Surrogate-model predictions

monoclinic HfO2 (P21/c), Sc on Hf's site next to Si on Hf's site by surrogate HSE (remark: shallow levels aren't counted) => transition level above valence band (+1/0) 0.5 eV
cubic silicon carbide (F$\bar{4}$3m), cobalt diffusing interstitially, 3C, q = 0 by estimated HSE => migration barrier 1.81 eV